Machine-learning estimates for possibly hypothetical materials.

- AgGaTeSe (Cc), Se-site Cl (Cl(Se)): ML-HSE06 (remark: further charges may be stable) acceptor level (−/0) above Ev 1.20 eV